HfV2Ga4 [I4/mmm]; ML-r2SCAN; unscreened plasma frequency 1.84 eV
ZrMgCd14 [P63/mcm]; ML-r2SCAN; E_f -0.03 eV/atom
tetragonal FePd(001) on hexagonal YCuO2(10-10); ML-r2SCAN+rVV10 (remark: this method failed a lab check); separation work 1.76 J m⁻²
1L SnS2 on a 1T-TaSe2 electrode; ML-r2SCAN+rVV10; W_ad (unrelaxed) 0.24 J m⁻²
ZrAuIn [F-43m], neutral V_In, In-rich regime; ML-r2SCAN+rVV10; formation enthalpy 4.07 eV
TiPdGe/BP(001) Schottky contact; ML-r2SCAN; interface energy 1.19 J m⁻²
SiAg4B2CS4 [R-3m]; ML-r2SCAN+rVV10; isotope-pure κ_ph at T = 300 K, averaged over directions (BTE, r2SCAN) 1.13 W m⁻¹ K⁻¹
amorphous Sb26Ag58Se16; ML-r2SCAN+rVV10 (remark: a learned potential made the glass); Young's modulus 41.9 GPa
a-Si0.83B0.17O0.606N0.872; ML-r2SCAN with HSE06's shift (remark: a learned potential made the glass; this method failed a lab check); predicted Tauc-plot optical bandgap 4.88 eV
SmCo2P2 [Pnma]; ML-r2SCAN; elastic shear modulus 96 GPa
Ir4Pt4Mg [I4/mmm]; ML-r2SCAN; predicted band gap 0.00 eV
HfZn3Ga6Si3HN13 [C2/m]; ML-HSE06 with spin-orbit coupling where it matters, over all directions; CBM effective mass 0.38 m₀
Fe60W22Co18 amorphous alloy; ML-r2SCAN (remark: a learned potential made the glass); formation energy per atom 0.25 eV/atom
ZrZn/InP(001) Schottky contact; ML-r2SCAN; interface energy -0.55 J m⁻²
ScHfNiRh [P4mm]; ML-r2SCAN; E_f -0.71 eV/atom
Al12Zn3SnRh6 [Fd-3m]; ML-r2SCAN+rVV10; compression modulus 144 GPa